Estimates, from a fitted model

Key facts about Cs3Ag3H2I8
• ML-estimated thermal conductivity: 0.297 W/(m K)
Chapter 3 focuses on B0.3In0.7As [F-43m], with an ML-estimated room-temperature thermal conductivity of 5.2 W/(m K).